- single-layer InSe supported on ZrN(100): ML-r²SCAN+rVV10 ideal work of separation (unrelaxed) 1.7 J/m^2
- single-layer ZrS2 supported on ZrSiTe: ML-r²SCAN+rVV10 ideal work of separation (unrelaxed) 0.3 J/m^2
- single-layer MoSSe (Se side down) supported on Td-MoTe2: ML-r²SCAN+rVV10 ideal work of separation (unrelaxed) 0.3 J/m^2
- single-layer Bi2Te3 supported on Cd(0001): ML-r²SCAN+rVV10 ideal work of separation (unrelaxed) 0.5 J/m^2
- single-layer arsenene supported on Ag(111): ML-r²SCAN+rVV10 ideal work of separation (unrelaxed) 0.8 J/m^2
- single-layer TiS3 supported on Cu(111): ML-r²SCAN+rVV10 ideal work of separation (unrelaxed) 1.3 J/m^2
- monolayer TiS3 on Fe(110): ML-r²SCAN+rVV10 ideal work of separation (unrelaxed) 3.7 J/m^2
- monolayer BiOCl on RuAl(110): ML-r²SCAN+rVV10 ideal work of separation (unrelaxed) 0.5 J/m^2
- single-layer SnO supported on NbC(100): ML-r²SCAN+rVV10 ideal work of separation (unrelaxed) 0.7 J/m^2
- single-layer BiOI supported on ZrSiSe: ML-r²SCAN+rVV10 ideal work of separation (unrelaxed) 0.2 J/m^2
- single-layer MoS2 supported on As(0001): ML-r²SCAN+rVV10 ideal work of separation (unrelaxed) 0.3 J/m^2
- single-layer α-In2Se3 (tetrahedral In down) supported on VS2: ML-r²SCAN+rVV10 ideal work of separation (unrelaxed) 0.2 J/m^2
- single-layer h-BN supported on Ag(111): ML-r²SCAN+rVV10 ideal work of separation (unrelaxed) 0.4 J/m^2
- single-layer ZrSe2 supported on Ga(010): ML-r²SCAN+rVV10 ideal work of separation (unrelaxed) 0.8 J/m^2
- single-layer WSi2N4 supported on RhTe2: ML-r²SCAN+rVV10 ideal work of separation (unrelaxed) 0.3 J/m^2
- single-layer BiOI supported on TiS2: ML-r²SCAN+rVV10 ideal work of separation (unrelaxed) 0.2 J/m^2
- single-layer Bi2Se3 supported on PtTe: ML-r²SCAN+rVV10 ideal work of separation (unrelaxed) 0.3 J/m^2
- single-layer MoSi2N4 supported on VTe2: ML-r²SCAN+rVV10 ideal work of separation (unrelaxed) 0.3 J/m^2
- single-layer SnSe2 supported on Pd(100): ML-r²SCAN+rVV10 ideal work of separation (unrelaxed) 2.6 J/m^2
- single-layer GaSe supported on PtTe: ML-r²SCAN+rVV10 ideal work of separation (unrelaxed) 0.3 J/m^2
- single-layer α-In2Se3 (tetrahedral In down) supported on IrTe2: ML-r²SCAN+rVV10 ideal work of separation (unrelaxed) 0.3 J/m^2
- single-layer BiOCl supported on Sn(100): ML-r²SCAN+rVV10 ideal work of separation (unrelaxed) 0.3 J/m^2
- monolayer WSe2 on TiN(110): ML-r²SCAN+rVV10 ideal work of separation (unrelaxed) 1.0 J/m^2
- single-layer BiOI supported on Y(0001): ML-r²SCAN+rVV10 ideal work of separation (unrelaxed) 1.3 J/m^2